Task: estimate the ML-r2SCAN with HSE06 band edges result for a S monovacancy (VS) in AgBHg2S4 (I-42m) (in the growth that favours it most) (remark: further charges may be stable).
Answer: defect formation energy at mid-gap 0.70 eV